Crystal	Space group	Method	Direct absorption coefficient at 589 nm [per μm]
F10K4Ni3	I4/mmm	ML-r²SCAN+U+rVV10 shifted to the HSE06 gap	0.0
H2O8Te2Zn	P21/c	ML-r²SCAN shifted to the HSE06 gap	0.0
HgCa2PdO5	Immm	ML-r²SCAN shifted to the HSE06 gap	1.6
FMg3PSi2Zn3	C2/c	ML-r²SCAN shifted to the HSE06 gap	7.4
Pb3S10Sn2Sr5	P3m1	ML-r²SCAN+rVV10 shifted to the HSE06 gap	3.2
F6GaHgTl	P312	ML-r²SCAN shifted to the HSE06 gap	0.0
H7LiMg2Rb2	I4/mmm	ML-r²SCAN shifted to the HSE06 gap	0.0
F5SeY	Cc	ML-r²SCAN shifted to the HSE06 gap	0.0
B2BeH8	I4122	ML-r²SCAN shifted to the HSE06 gap	0.0
Ge20H34N2NiO10	P-1	ML-r²SCAN+rVV10 shifted to the HSE06 gap	0.0
Br6Li2Os	I4/mmm	ML-r²SCAN+rVV10 shifted to the HSE06 gap	2.3
Cs2CaHg5F14	P21	ML-r²SCAN shifted to the HSE06 gap	0.0
BLi2RbS3	Pnma	ML-r²SCAN shifted to the HSE06 gap	0.0
LaMn6NiO15W	Cmc21	ML-r²SCAN+U shifted to the HSE06 gap	0.7
K2Se4SiZn	I-42m	ML-r²SCAN+rVV10 shifted to the HSE06 gap	0.0
Mn3P2Se5	I-43m	ML-r²SCAN shifted to the HSE06 gap	1.6
Zn2Cr3Ga9Sn4S24	Cmcm	ML-r²SCAN shifted to the HSE06 gap	3.5
HfO6Ra2U	I4/mmm	ML-r²SCAN+U shifted to the HSE06 gap	0.0
CaO3V	Pnma	ML-r²SCAN+U shifted to the HSE06 gap	3.4
ordered MgTiBr1.5Cl1.5	R-3	ML-r²SCAN+rVV10 shifted to the HSE06 gap	0.0
C6H8Br2F3N3	Cmcm	ML-r²SCAN+rVV10 shifted to the HSE06 gap	0.0
AtCl12GdHK3Mo	P-1	ML-r²SCAN+rVV10 shifted to the HSE06 gap	2.6
CrMo3O24Sc8	P-1	ML-r²SCAN shifted to the HSE06 gap	0.0
Br9FeMn2Rb2	Cmc21	ML-r²SCAN+U+rVV10 shifted to the HSE06 gap	0.7